At the ML-HSE06 with spin-orbit coupling level, LaHBr2 (space group P6_3/mmc, No. 194) shows an estimated E_gap of 4.9 eV. According to ML-hybrid DFT (HSE06), Cu2As3 (space group C2/m, No. 12) has an estimated E_gap of 0.0 eV. According to ML-hybrid DFT (HSE06), YAgMnCl6 (space group P-31c, No. 163) has an estimated E_gap of 4.6 eV. According to ML-DD-RSH-CAM with spin-orbit coupling, RbMgBrCl2 (space group Pnma, No. 62) has an estimated E_gap of 7.3 eV. According to ML-hybrid DFT (HSE06), MgZnSeS (space group Pna21) has an estimated E_gap of 3.5 eV. At the ML-DD-r2SCANH with spin-orbit coupling level, Al2Zn2Se3S2 (space group R3m, No. 160) shows an estimated E_gap of 2.7 eV. At the ML-hybrid DFT (HSE06) level, KCuHfTe2S (space group Cmcm, No. 63) shows an estimated E_gap of 0.5 eV. According to ML-hybrid DFT (HSE06), Ni2AgTe6 (space group P-31m) has an estimated E_gap of 0.0 eV. At the ML-hybrid DFT (HSE06) level, Sr3O5F (space group Pmn2_1, No. 31) shows an estimated E_gap of 4.0 eV. According to ML-hybrid DFT (HSE06), C8H8I2 (space group P2_1/c, No. 14) has an estimated E_gap of 3.9 eV. At the ML-hybrid DFT (HSE06) level, SrCd3P8O8F32 (space group P-1, No. 2) shows an estimated E_gap of 7.3 eV. According to ML-G0W0 with spin-orbit coupling, HgGa2Te3 (space group Pmma, No. 51) has an estimated E_gap of 0.9 eV. According to ML-DD-r2SCANH with spin-orbit coupling, GdAl3Bi2O9 (space group P-1) has an estimated E_gap of 4.7 eV. At the ML-hybrid DFT (HSE06) level, Sr6MoO8 (space group Fm-3m, No. 225) shows an estimated E_gap of 1.7 eV. According to ML-hybrid DFT (HSE06), Y5Be9Fe2B3Pd6 (space group Cm) has an estimated E_gap of 0.0 eV. According to ML-hybrid DFT (HSE06), KTiCl4 (space group C2/c, No. 15) has an estimated E_gap of 2.7 eV. According to ML-hybrid DFT (HSE06), RbBr3·6H2O (space group P2/c, No. 13) has an estimated E_gap of 5.4 eV. According to ML-HSE06+D3, Ba8LuSb5Te2S3 (space group P2_1/m, No. 11) has an estimated E_gap of 0.5 eV. At the ML-hybrid DFT (HSE06) level, KRb7Cd8Bi8Br48 (space group P2_1/c, No. 14) shows an estimated E_gap of 3.5 eV. According to ML-hybrid DFT (HSE06), CoZr7O16 (space group P1, No. 1) has an estimated E_gap of 2.6 eV. At the ML-hybrid DFT (HSE06) level, Ra2Ta2TeO10 (space group Pbca, No. 61) shows an estimated E_gap of 4.9 eV. According to ML-hybrid DFT (HSE06), Be2In15Ga3AsCl25 (space group I-42d, No. 122) has an estimated E_gap of 2.8 eV. According to ML-hybrid DFT (HSE06), AgCa2Cd2As3 (space group P1) has an estimated E_gap of 0.8 eV. At the ML-hybrid DFT (HSE06) level, Ni2GeTe5 (space group R3m, No. 160) shows an estimated E_gap of 0.0 eV.